Surrogate-model predictions (not simulated directly)

ML-r2SCAN run on Co3Cr on amorphous HfO2 (remark: a learned potential made the glass; this method failed a lab check) finished: effective work function = 4.2 eV